Machine-learning estimates, not calculations

4H-SiC, B replacing a Si atom next to a Cu interstitial | ML-estimated HSE06 | binding energy (positive if they attract) (B_Si(-1) + Cu_i(+1) → B_Si–Cu_i(0)): 1.47 eV
monoclinic HfO2, Te_O substitutional defect and the Ba-on-Hf substitution on neighbouring sites | ML-estimated HSE06 | defect-pair binding energy for Ba_Hf(0) + Te_O(+4) → Ba_Hf–Te_O(+4): 3.94 eV
Al2O3 (C2/m), As migration by the vacancy mechanism, θ-phase, on O's site, paired with a vacancy of O, charge +1 | surrogate r2SCAN | rate-limiting migration barrier: 3.01 eV